Surrogate-model predictions

According to estimated HSE06, a Hf substitutional on Sc adjacent to a vacant Sc site in cubic Sc$_2$O$_3$ (remark: shallow levels aren't counted) has a transition level (2-/1+) below E$_c$ of 4.14 eV. At the surrogate HSE06 level, a Sn substitutional on Hf adjacent to a W substitutional on Hf in HfO$_2$ in Pca2$_1$, #29 (remark: shallow levels aren't counted) shows a transition level (6-/5-) above E$_v$ of 5.62 eV.